orthorhombic Li5AlO4 (pentalithium aluminate) [Pbca, orthorhombic], antisite lithium on the aluminum sublattice, at the chemical potential limit most favorable to the defect / ML-r²SCAN with HSE06 band edges (remark: further charges may be stable) / defect formation energy at mid-gap: 0.78 eV
Bi2W3O12 [P21/c], interstitial N / an ML model of the study of a defect (r²SCAN, against HSE06's band edges) (remark: further charges may be stable) / formation energy of the defect with the Fermi level at mid-gap, under growth conditions that favour it: 4.43 eV
rhombohedral SrZr4(AsO4)6 [R-3, rhombohedral], nitrogen replacing oxygen, at the chemical potential limit most favorable to the defect / ML-r²SCAN with HSE06 band edges (remark: further charges may be stable) / defect formation energy at mid-gap: 3.73 eV
cubic Ca6Sn2O [Fm-3m, cubic], palladium interstitial / an ML model of the study of a defect (r²SCAN, against HSE06's band edges) (remark: further charges may be stable) / formation energy of the defect with the Fermi level at mid-gap, under growth conditions that favour it: 1.54 eV